Rough figures, taken from calculations and perturbed at random

monoclinic HfO2, Sn(Hf)–La(Hf) center by approximate DFT-HSE06 (remark: the host may rearrange around La_Hf–Sn_Hf(+1)) => E(+1/+2) - E_VBM 0.6 eV
α-Al2O3 (space group R-3c), C on Al's site next to C on O's site by approximate DFT-HSE06 (remark: a level of C_Al–C_O may be missing) => E(-1/0) - E_VBM 3.02 eV
HfZrO4 (space group Pc), vacancy of O next to a vacancy of Zr, an ordered alloy by approximate DFT-HSE06 (remark: the host may rearrange around v_O–v_Zr(+1); the host may rearrange around v_O–v_Zr(0)) => E(0/+1) - E_VBM 1.34 eV
ZrSiO4 (space group I41/amd), P on Si's site next to a vacancy of Si by approximate DFT-HSE06 (remark: the host may rearrange around P_Si–v_Si(+3); P_Si–v_Si(+3) has rearranged away from the named sites; the host may rearrange around P_Si–v_Si(+2); P_Si–v_Si can rearrange into a lower defect; a lower state of P_Si–v_Si(+2) may be missing; a lower state of P_Si–v_Si(+3) may be missing) => E(+2/+3) - E_VBM 0.78 eV